Approximate values from a learned model for real and hypothetical materials.

We ran ML-r²SCAN on a NiSi2/GaN(10-10) stack and found that its γ_int is 1.31 J/m2.

We ran ML-r²SCAN on a CoGa/Ga2AsSb(001) stack and found that its γ_int is 0.83 J/m2.

We ran ML-r²SCAN on a HfZn2/diamond(110) stack and found that its γ_int is 3.22 J/m2.

When an α-FeSi2/Ga2AsSb(001) stack is calculated with ML-r²SCAN, the γ_int is 1.73 J/m2.